Approximate values from a learned model

U$_3$SeBr$_4$Cl$_3$ (space group #1)
functional: ML-r²SCAN+rVV10
hole mass: 16.2 m_e

monolayer ZrSe3 on Zn(0001)
functional: ML-r²SCAN+rVV10
unrelaxed work of separation: 0.73 J/m²

In0.8125Al0.1875As0.375P0.625/In0.5Al0.5As on InP(001)
functional: ML-HSE06+SOC
remark: this method failed a lab check
hole barrier from the first layer into the second: -0.08 eV

CdS (space group Fm-3m), Nd on Cd's site
functional: ML-DD-RSH-CAM
remark: further charges may be stable; 4f levels left out
transition level above valence band (+1/0): 1.48 eV

Ca12H4Si3O16 (space group P-4)
functional: ML-r²SCAN+rVV10
static permittivity: 13.1

single-layer ZrS$_2$ supported on In(101)
functional: ML-r²SCAN+rVV10
unrelaxed work of separation: 0.57 J/m²

SrRh$_2$GePb (space group #44)
functional: ML-HSE06
predicted band gap: 0.00 eV

SiAsBiS$_6$ (space group #9)
functional: ML-r²SCAN+rVV10
shear modulus: 11.0 GPa

Hf$_2$Ni/N-terminated diamond(110) stack
functional: ML-r²SCAN
interface energy: 4.09 J/m²

Heusler YPd$_2$Sn, palladium–yttrium anti-site defect pair, charge: 0
functional: ML-r²SCAN
energy to exchange two nearby atoms: 1.82 eV

VSb$_2$Ir$_2$Br$_4$O$_4$F$_3$ (space group #2)
functional: ML-r²SCAN+U and PBEsol+U
electronic permittivity: 5.93

PdMnO$_4$ (space group #14)
functional: ML-r²SCAN+rVV10
energy of formation: -1.25 eV/atom

amorphous AlZnO$_x$ (Al:Zn = 86:14)
functional: ML-r²SCAN+rVV10
remark: a learned potential made the glass
formation energy: -3.04 eV/atom

LaAlVInAu$_2$ (space group #11)
functional: ML-r²SCAN
plasma frequency: 2.28 eV

amorphous SiLaTiO$_x$ (Si:La:Ti = 54:35:11)
functional: an ML model of a learned potential
density: 3.96 g/cm³

SrHgI$_2$ (space group #166)
functional: ML-r²SCAN+rVV10
mean electron mass: 0.62 m_e